Estimated by a model fitted to DFT

corundum aluminum(III) oxide (space group R$\bar{3}$c, No. 167), migration of the Si$_{O}$–V$_{O}$ pair, q = -2 by estimated r2SCAN meta-GGA => migration barrier 4.89 eV